# A fitted model's guesses for possibly hypothetical materials (not first-principles results)

Task: estimate the ML-HSE06 result for trigonal BiFS₂Zn (P3m1, trigonal).
Answer: predicted band gap with SOC 1.72 eV

Task: estimate the ML-HSE06 result for orthorhombic Al₅Sb₃Te₃ (Pmm2, orthorhombic).
Answer: electronic polarizability 56.1 Å³ per formula unit

Task: estimate the ML-r2SCAN result for Mg5Zn8In (I-42d).
Answer: imaginary part of the dielectric constant due to interband transitions at 2 eV 25.1

Q: What does ML-r2SCAN+rVV10 with HSE06 band edges give for BaGeO₃ (001) [P2₁2₁2₁] covered by Pd₂Si (0001) [P6̄2m] (remark: this method failed a lab check)?
A: The hole barrier height is 4.34 eV.

Task: estimate the ML-r2SCAN+rVV10 shifted to the HSE06 gap result for C12H14I4SrF2N2 (P21/c).
Answer: Abbe's number 14.8

Task: estimate the ML-r2SCAN with HSE06 band edges result for Pt_Zn in triclinic AlGaLi₂S₈Zn₄ (P1, triclinic) (remark: further charges may be stable).
Answer: (0/−1) thermodynamic transition level below the conduction band edge 1.54 eV

Task: estimate the ML-r2SCAN result for V6MoSe11S3 (R3).
Answer: magnetic energy difference ΔE = E_other − EFM (lowest-energy other order) -2 meV per magnetic atom

Task: estimate the ML-r2SCAN result for Nb3Y8Ir (R3m).
Answer: reflectivity at 450 nm 53.7 %

Q: What does ML-r2SCAN+rVV10 give for amorphous SiAlON (25.8 at.% Si, 15.1 at.% Al, 29 at.% O and 30.2 at.% N) (remark: a learned potential made the glass)?
A: The bond length (mean) is 1.755 angstrom.

Task: estimate the ML-r2SCAN+rVV10 result for triclinic C₁₂H₉F₃Cl₂Ge (P1, triclinic).
Answer: conduction-band density-of-states effective mass 4.1 m0

Q: What does ML-r2SCAN give for Mg3Pd7In4 (C2/m)?
A: The reflectivity at 550 nm is 58.7 %.

Q: What does ML-r2SCAN+rVV10 give for amorphous Bi-Al-O (cation ratio Bi:Al = 62:38) (remark: a learned potential made the glass)?
A: The bond length (mean) is 2.115 angstrom.

Task: estimate the ML-r2SCAN result for orthorhombic Ba₂GaIr₂ (Immm, orthorhombic).
Answer: reflectivity at 633 nm 47.1 %

Task: estimate the ML-r2SCAN+rVV10 shifted to the HSE06 gap result for monoclinic MnNa₂Se₆Ti₂ (C2/m, monoclinic).
Answer: optical anisotropy Δn in the long-wavelength limit 0.92

Q: What does ML-r2SCAN give for orthorhombic BaIrP (Cmce, orthorhombic)?
A: The elastic constant C13 is 66 GPa.

Q: What does ML-r2SCAN give for GeW4Te8 (F-43m)?
A: The cohesive energy including spin-orbit coupling is 3.90 eV per atom.

Task: estimate the ML-r2SCAN+rVV10 result for orthorhombic Br₃MgRb (Pnma, orthorhombic).
Answer: magnetic moment per atom 0.000 μB per atom

Task: estimate the ML-r2SCAN result for triclinic La₇O₃₂SiTa₇Th (P1, triclinic).
Answer: hole eff. mass (c direction) 7.0 m0

Task: estimate the ML-r2SCAN+rVV10 result for monoclinic As₂F₁₂Sr (C2, monoclinic).
Answer: predicted direct band gap deformation potential ∂Eg,dir/∂ln V 0.23 eV

Task: estimate the ML-r2SCAN result for ScIn2Au8 (C2/m).
Answer: imaginary part of the dielectric constant due to interband transitions at 1.5 eV 36.5

Q: What does ML-r2SCAN give for hexagonal Al₃Sc₂V (P6₃/mmc, hexagonal)?
A: The elastic constant C13 is 46 GPa.

Q: What does ML-r2SCAN+rVV10 give for the Ca (001)/SiO₂ (101) (α-cristobalite structure) interface?
A: The interfacial spacing d is 2.24 angstrom.

Task: estimate the ML-r2SCAN result for hexagonal AgCr₉HfPt₂W₄ (P6̄m2, hexagonal).
Answer: CIE 1976 lightness 80.5

Q: What does ML-r2SCAN give for tetragonal Nb₂PtRu (I4/mmm, tetragonal)?
A: The reflectivity at 450 nm is 61.8 %.

Task: estimate the ML-r2SCAN result for tetragonal AuRu₈ (I4/mmm, tetragonal).
Answer: abs. cross section per particle volume (small sphere in water, 700–1350 nm) 1.69 μm²/μm³

Task: estimate the ML-r2SCAN with HSE06 band edges result for Hᵢ in monoclinic GeMn₃O₄ (P2/c, monoclinic) (optimal growth conditions for forming the defect) (remark: further charges may be stable).
Answer: formation energy E_f of the defect with charge -1 for a Fermi level at the top of the valence band 3.09 eV

Q: What does ML-r2SCAN+rVV10 give for Bi2CdTe4 (R-3m)?
A: The cohesive energy including spin-orbit coupling is 2.28 eV per atom.

Q: What does ML-r2SCAN give for triclinic BaCuO₅Tb₂ (P1̄, triclinic)?
A: The cell volume per atom is 14.0 Å3/atom.

Task: estimate the ML-r2SCAN+rVV10 result for monoclinic BaCo₄CrRb (P2₁/m, monoclinic).
Answer: spin polarisation of the current 27 %

Task: estimate the ML-r2SCAN result for the (102) face of tetragonal AlN₂Tl (I4̄2d, tetragonal).
Answer: occupied surface-state level above the bulk VBM 0.228 eV

Task: estimate the ML-r2SCAN+U result for tetragonal Li₂O₈P₂W (I4̄m2, tetragonal).
Answer: me*[001] 11.6 m0

Task: estimate the ML-GW (G0W0@r2SCAN) result for triclinic O₁₀Ra₂S₃Tb₂ (P1, triclinic) (remark: 4f levels left out).
Answer: predicted smallest direct gap including spin–orbit coupling (SOC) 5.84 eV